## Y2B3C (Pmm2)
ML-r2SCAN meta-GGA results
resistivity at 300 K: 22 μΩ cm

## Mg₃Y₄ (I4̄3d, cubic)
ML-r2SCAN meta-GGA results
resistivity at 300 K: 102 μΩ cm

## Cu3Ti (P4/mmm)
ML-r2SCAN meta-GGA results
resistivity at 300 K: 17 μΩ cm

## Hf4TiMoC6 (P-62m)
ML-r2SCAN meta-GGA results
resistivity at 300 K: 34 μΩ cm

## Zr2AlC (P63/mmc)
ML-DFT (PBEsol) results
resistivity at 300 K: 18 μΩ cm

## Co₂RuB₂ (I4/mmm, tetragonal)
ML-DFT (PBEsol) results
resistivity at 300 K: 12 μΩ cm

## Bi₂InDy₂ (P4/mbm, tetragonal)
ML-r2SCAN meta-GGA results
resistivity at 300 K: 70 μΩ cm

## Ta11Ru4 (P42/mnm)
ML-r2SCAN meta-GGA results
resistivity at 300 K: 70 μΩ cm

## La₅Ni₁₇Ge₃Pd₃₃ (C2/m, monoclinic)
ML-r2SCAN meta-GGA results
resistivity at 300 K: 38 μΩ cm

## Au₂Pd₅Lu (I4/mmm, tetragonal)
ML-r2SCAN meta-GGA results
resistivity at 300 K: 9 μΩ cm

## Y₄P₂Te (R3̄m, rhombohedral)
ML-r2SCAN meta-GGA results
resistivity at 300 K: 44 μΩ cm

## AlCo₂MnC (P4/mmm, tetragonal)
ML-DFT (PBEsol) results
resistivity at 300 K: 38 μΩ cm

## Sr2ZnGa7 (P4mm)
ML-DFT (PBEsol) results
resistivity at 300 K: 19 μΩ cm

## ZnPtSr₂ (R3m, rhombohedral)
ML-DFT (PBEsol) results
resistivity at 300 K: 17 μΩ cm

## AlNi₂Fe₆ (R3̄, rhombohedral)
ML-r2SCAN meta-GGA results
resistivity at 300 K: 12 μΩ cm

## Th₅CdTe₄ (P4/mmm, tetragonal)
ML-DFT (PBEsol) results
resistivity at 300 K: 33 μΩ cm

## AlPt₂Pd (P6₃/mmc, hexagonal)
ML-PBEsol with spin–orbit coupling results
resistivity at 300 K: 16 μΩ cm

## RhCu3Bi8 (P2/m)
ML-r2SCAN meta-GGA results
resistivity at 300 K: 30 μΩ cm

## Ni3Pd6Sb (C2/m)
ML-r2SCAN meta-GGA results
resistivity at 300 K: 15 μΩ cm

## Cr₃Se₂ (I4/mmm, tetragonal)
ML-DFT (PBEsol) results
resistivity at 300 K: 65 μΩ cm

## Ga₂Ca (Fm3̄m, cubic)
ML-r2SCAN meta-GGA results
resistivity at 300 K: 25 μΩ cm

## Au₄Mg₃ (I4/mmm, tetragonal)
ML-r2SCAN meta-GGA results
resistivity at 300 K: 7 μΩ cm

## Fe₁₅Ga₂Sr (P3̄, trigonal)
ML-DFT (PBEsol) results
resistivity at 300 K: 35 μΩ cm

## Zn₉Pd₂Y₃ (Immm, orthorhombic)
ML-DFT (PBEsol) results
resistivity at 300 K: 39 μΩ cm

## La5Tm5SbTe8O (P4mm)
ML-r2SCAN meta-GGA results
resistivity at 300 K: 47 μΩ cm

## InBa₃O (Pm3̄m, cubic)
ML-PBEsol with spin–orbit coupling results
resistivity at 300 K: 69 μΩ cm

## Bi₃O₃S (P3̄1m, trigonal)
ML-r2SCAN meta-GGA results
resistivity at 300 K: 93 μΩ cm

## V6Ti5 (C2/m)
ML-r2SCAN meta-GGA results
resistivity at 300 K: 127 μΩ cm

## Ni3Sn4 (R-3m)
ML-PBEsol with spin–orbit coupling results
resistivity at 300 K: 8 μΩ cm

## RhIrPt6 (C2/m)
ML-DFT (PBEsol) results
resistivity at 300 K: 17 μΩ cm

## Be₂Hf (Fd3̄m, cubic)
ML-DFT (PBEsol) results
resistivity at 300 K: 30 μΩ cm

## Pd₄DyB (P6/mmm, hexagonal)
ML-r2SCAN meta-GGA results
resistivity at 300 K: 21 μΩ cm